crystal; space group; case; theory; remark; result
SrSnSe2; No. 229; -; ML-DFT (r2SCAN); -; εs 118
Sc2Ni9Sn; No. 123; -; ML-DFT (r2SCAN); -; K0 169 GPa
Sr5Nb2O10; No. 1; -; ML-r²SCAN and r²SCAN+rVV10; -; εs 16.4
LiPt2Sn3; P63/mmc; -; ML-DFT (r2SCAN); -; resistivity ρ at 300 K 17.0 μΩ cm
double perovskite barium nickel tungstate; -; migration of the O interstitial, path: the easiest; ML-r²SCAN+U on a learned potential's paths; -; migration energy ΔEm 1.08 eV
Cu2GeTe3 (copper germanium telluride); No. 36; -; ML-hybrid DFT (HSE06); -; predicted bandgap energy 0.48 eV
YAu on O-terminated diamond(111); -; -; ML-r²SCAN with HSE06 band edges; this method failed a lab check; n-type Schottky barrier height 4.48 eV
amorphous SiO2/HfO2 with an oxide layer of 75% Na and 25% W; -; -; ML-DFT (r2SCAN); "a learned potential made the glass; this method failed a lab check; the HfO2 is largely crystalline"; Vt shift -1.351 V